Machine-learning estimates, not calculations

monoclinic HfO2 (P21/c), complex of the Cr_i defect and one Ti atom in place of a host Hf atom at nearest-neighbour separation; surrogate HSE06; binding energy (attraction positive) for Ti_Hf(-1) + Cr_i(+1) → Ti_Hf–Cr_i(0): 0.9 eV